ML-DFT-r2SCAN gives ZnMoC (space group R-3) an estimated bandgap energy of 0.00 eV. ML-DFT-r2SCAN gives Mg6Ni5Cu (space group Cmmm, #65) an estimated bandgap energy of 0.00 eV.